Estimates, from a fitted model

Columns: ML-estimated band-gap energy [eV]; ML-estimated shear modulus [GPa]; ML-estimated compression modulus [GPa]; ML-estimated Debye temperature [K]; ML-estimated volume per atom [Å³]
Te<sub>0.01</sub>SnSe<sub>0.99</sub> 0.86, 19, 33.0, 191, 26.8
LiB3PdO7 2.44, 53, 80, 561, 9.73
RbIn7S11 (Cmce) 2.16, 21, 49.9, 234, 23.8
Al<sub>0.9</sub>Ga<sub>0.1</sub>As<sub>0.82</sub>Sb<sub>0.18</sub> 1.78, 39, 70, 359, 23.8
Mn2SnSiAs4 0.76, 29, 57, 270, 22.0
Cs3Mo0.08PW2.92O13 3.23, 27, 56, 262, 16.58
Au1 Rb1 S2 1.84, 9, 19.4, 144, 26.9
Fe2SbTe2 0.43, 27, 44.9, 210, 21.5
Ce3O7W 1.96, 57, 121, 368, 14.34
CdHg3Cl4O2 2.71, 10, 34.8, 136, 22.3
Ba1 O6 Re1 Sr1 Ti1 1.02, 80, 155, 450, 12.70
Ir1 Na2 O6 Se1 (I4<sub>1</sub>/acd) 1.41, 29, 69, 336, 12.40
Ba1 Bi1 Br1 O2 3.48, 19, 40.0, 187, 22.8
Na1 Nb1 O6 Sm2 4.02, 58, 108, 411, 13.29
Gd<sub>0.98</sub>Eu<sub>0.01</sub>Er<sub>0.0098</sub>Tm<sub>0.0002</sub>AlO<sub>3</sub> 7.11, 120, 198, 596, 10.44
Bi2 Br1 La1 O4 2.22, 33, 69, 265, 18.18
Eu<sub>0.85</sub>Cd<sub>0.15</sub>O (Fm-3m) 1.25, 53, 109, 332, 16.61
BaGeAg2Se2O2 1.91, 20, 48.3, 203, 20.8
Rb<sub>1.54</sub>Cu<sub>0.8</sub>Ti<sub>7.2</sub>O<sub>16</sub> 2.34, 56, 132, 508, 12.46
Ca3 Ir1 N3 (Cmcm) 0.51, 49, 97, 377, 15.81
Ga1 O1 Se2 Y1 2.26, 29, 63, 257, 20.9
As1 Br1 Li6 Se5 2.03, 14, 28.1, 234, 21.4
Mg<sub>0.91</sub>Mn<sub>0.09</sub>SiN<sub>2</sub> 4.30, 110, 184, 840, 10.80
Pb<sub>3</sub>Te<sub>2</sub>S<sub>7.2</sub>O<sub>0.8</sub> 1.59, 15, 29.1, 168, 25.1
As2 Ce1 Li2 0.74, 35, 50.0, 305, 21.0
Li1 O6 Sc1 Se2 5.52, 25, 40.9, 351, 13.76
Fe1 Li1 O4 Zn2 2.57, 46, 126, 474, 11.09
Br6 Hg3 Nb1 Sn2 1.64, 9, 20.2, 119, 30.3
FeC2S2N1.7O0.3 3.07, 13, 21.6, 262, 17.66
SnHg4Se6 0.84, 15, 36.0, 145, 27.4
Mn<sub>0.1</sub>Cu<sub>1.72</sub>Zn<sub>1.06</sub>Sn<sub>0.99</sub>Se<sub>4</sub> 1.09, 24, 60, 241, 23.3
Dy2 Hf1 S5 1.46, 48, 93, 301, 19.86